The reference value for the ML-estimated Young's modulus of NbPt12 is 243 GPa. It is well established that the ML-estimated Youngs modulus of Ti0.54Ta0.22V0.0216Nb0.2184C is 482 GPa. The ML-estimated Young's modulus associated with Ti0.65Ta0.11Zr0.024V0.216C (Fm-3m) is 442 gigapascals.